Formula, Space group, Functional, Energy separation of the spin-split conduction bands [meV]
Y4O4Te3, "Amm2, No. 38", ML-r2SCAN+SOC, 0.1
NaSrP3O9, "P212121, No. 19", ML-r2SCAN+SOC, 0.0
C14H12IN3O6, P-1, ML-r2SCAN+SOC, 0.0
BaPt4P6, C2/c, ML-r2SCAN+SOC, 0.0